Formula  Space group  Theory  Remark  Result
Li3Pa2ZrSe6  No. 12  ML-r2SCAN  -  DOS(E_F) (with SOC) 0.429 per eV per atom
La2Mg4CuZn  No. 38  ML-r2SCAN  probably metallic, and in good metals electrons carry most of the heat  minimum lattice contribution to the thermal conductivity 0.606 W m⁻¹ K⁻¹